# Estimates from a network trained on simulations for known or invented materials (not first-principles results)

ML-r2SCAN with HSE06 band edges predicts that the AuPb2/O-terminated diamond (001) contact (remark: this method failed a lab check) has an electron Schottky barrier of 2.87 eV. ML-r2SCAN with HSE06 band edges gives the MoAl5/diamond (110) contact (remark: this method failed a lab check) an electron Schottky barrier of 4.43 eV.